Machine-learning estimates, not calculations

Calculations on As migration by the interstitial mechanism in LiTaO3 [R3c] (rhombohedral, charge -1) with surrogate DFT-r2SCAN yield a migration barrier of 0.7 eV.
Calculations on Ta$_{i}$ diffusion in hexagonal La$_2$O$_3$ (singly positive) with ML-predicted DFT-r2SCAN yield a migration barrier of 1.57 eV.
Calculations on Se$_{i}$ diffusion in rock-salt MgO (doubly positive) with surrogate DFT-r2SCAN yield a migration barrier of 1.21 eV.
With ML-DFT-HSE06, we obtain for the Y$_{Si}$–V$_{Si}$ complex in α-quartz SiO$_2$ [No. 154] a complex binding energy for Y$_{Si}$[0] + V$_{Si}$[0] ⇌ (Y$_{Si}$-V$_{Si}$)[0] (isolated defects minus complex) of 3.55 eV.
With surrogate DFT-HSE06, we obtain for As on N's site next to interstitial H in h-BN [P63/mmc] a complex binding energy for As$_{N}$[0] + H$_{i}$[1−] ⇌ (As$_{N}$-H$_{i}$)[1−] (isolated defects minus complex) of 0.61 eV.
Calculations on the Ge$_{Zn}$–Zr$_{In}$ complex in ZnGaInO$_4$ [No. 10] (ordered arrangement of the alloy atoms) with ML-estimated DFT-HSE06 yield a complex binding energy for Ge$_{Zn}$[2+] + Zr$_{In}$[1+] ⇌ (Ge$_{Zn}$-Zr$_{In}$)[3+] (isolated defects minus complex) of -0.49 eV.
With ML-DFT-HSE06, we obtain for Zr migration by the interstitial mechanism in TiO2 [I41/amd] (anatase, charge +2) a migration barrier of 1.4 eV.
With ML-estimated DFT-HSE06, we obtain for the Ga$_{C}$–F$_{i}$ complex in 4H-SiC [No. 186] (remark: shallow levels aren't counted) a charge-state transition level (1−/2−) referenced to the VBM of 2.01 eV.
Calculations on Bi$_{i}$ diffusion in monoclinic HfO$_2$ (net charge 0) with surrogate DFT-HSE06 yield a migration barrier of 2 eV.
With ML-predicted DFT-HSE06, we obtain for the Li$_{Zr}$–Re$_{Zr}$ complex in m-ZrO$_2$ a complex binding energy for neutral defects (isolated defects minus complex) of 6.3 eV.
Calculations on the Ga$_{W}$–V$_{S}$ complex in 2H-WS$_2$ [No. 194] with ML-DFT-HSE06 yield a complex binding energy for E$_F$ at the CBM (isolated defects minus complex) of 0.04 eV.
Calculations on P$_{i}$ diffusion in wurtzite GaN (net charge +5) with ML-predicted DFT-r2SCAN yield a migration barrier of 2.42 eV.
Calculations on the Be$_{Al}$–Cu$_{i}$ complex in α-Al$_2$O$_3$ [No. 167] with ML-DFT-HSE06 yield a complex binding energy for Be$_{Al}$[1−] + Cu$_{i}$[1+] ⇌ (Be$_{Al}$-Cu$_{i}$)[0] (isolated defects minus complex) of 1.1 eV.
With ML-predicted DFT-HSE06, we obtain for the In$_{Ga}$–Zr$_{Ga}$ complex in zinc-blende GaAs a complex binding energy for In$_{Ga}$[0] + Zr$_{Ga}$[1+] ⇌ (In$_{Ga}$-Zr$_{Ga}$)[1+] (isolated defects minus complex) of 0 eV.
Calculations on Ta$_{i}$ diffusion in bixbyite Sc$_2$O$_3$ (doubly positive) with ML-predicted DFT-r2SCAN yield a migration barrier of 2.32 eV.
With ML-estimated DFT-HSE06, we obtain for the Ba$_{Ga}$–Fe$_{i}$ complex in β-Ga$_2$O$_3$ [No. 12] a complex binding energy for Ba$_{Ga}$[1−] + Fe$_{i}$[2+] ⇌ (Ba$_{Ga}$-Fe$_{i}$)[1+] (isolated defects minus complex) of 1.14 eV.
Calculations on the Fe$_{Al}$–Mn$_{Al}$ complex in w-AlN with ML-estimated DFT-HSE06 (remark: shallow levels aren't counted) yield a charge-state transition level (2+/1+) under the CBM of 5.12 eV.
With surrogate DFT-HSE06, we obtain for the Cl$_{i}$–Cu$_{i}$ complex in fluorite CaF$_2$ a complex binding energy for Cl$_{i}$[1−] + Cu$_{i}$[1+] ⇌ (Cl$_{i}$-Cu$_{i}$)[0] (isolated defects minus complex) of 1.06 eV.
With surrogate DFT-HSE06, we obtain for the Y$_{Cu}$–V$_{O}$ complex in cuprite Cu$_2$O a complex binding energy for Y$_{Cu}$[2+] + V$_{O}$[0] ⇌ (Y$_{Cu}$-V$_{O}$)[2+] (isolated defects minus complex) of 0.23 eV.
With ML-DFT-HSE06, we obtain for the Ti$_{Cd}$–C$_{i}$ complex in zinc-blende CdTe [No. 216] a complex binding energy for Ti$_{Cd}$[2+] + C$_{i}$[0] ⇌ (Ti$_{Cd}$-C$_{i}$)[2+] (isolated defects minus complex) of 0.44 eV.
With ML-predicted DFT-HSE06, we obtain for the V$_{Si}$–Cu$_{i}$ complex in Si-I (remark: shallow levels aren't counted) a charge-state transition level (1+/0) referenced to the VBM of 0.23 eV.
With estimated DFT-HSE06, we obtain for the Cl$_{Sb}$–I$_{Sb}$ complex in zinc-blende GaSb [No. 216] (remark: shallow levels aren't counted) a charge-state transition level (2+/0) referenced to the VBM of 0.54 eV.
With ML-estimated DFT-HSE06, we obtain for W$_{i}$ diffusion in rhombohedral AlLaO$_3$ (net charge +4) a migration barrier of 2.48 eV.
With ML-predicted DFT-HSE06, we obtain for the La$_{Si}$–O$_{Si}$ complex in sinoite (Si$_2$N$_2$O) a complex binding energy for La$_{Si}$[1−] + O$_{Si}$[1−] ⇌ (La$_{Si}$-O$_{Si}$)[2−] (isolated defects minus complex) of 1.21 eV.